Estimates, from a fitted model

ML-estimated melting temperature [kelvins]
Mn5Pb2 1180
Fe5Tl3 1181
Eu0.4Pr0.6O0.96 2341
Sr3GeI2 1394
aluminum monosulfide 1374
Dy2Ga9Pd3 1175
SBr0.3Cl0.7 259
Ti6F4O2 (P21/c) 1719
Li3La (Pm-3m) 607
Ag2Pd3S2 1036
Sr21Hg40 992
BaPt2Sb3 1402
Co2PBr3O3 890
nickel trichloride 653
Rb3TbCl6 1073
SrSb3 1024
Sc7Sn2 1892
Ca2SbI 1596
NaI0.6Cl0.4 925
Sn0.81Sb0.19O2 1830
ZrSbCl7 543
Li4H4Ni (I4/m) 838
selenium tetrafluoride 250
CeSBr (Pmmn) 1582
Ca0.14Ba0.86F2 1456
Ni3As2 1267
Ta5Ge3 2445
CsSi2N3 1803
K3LaF6 1242
Al4Bi2S9 1190
As6H6 384
Na3CaV3CO12 1058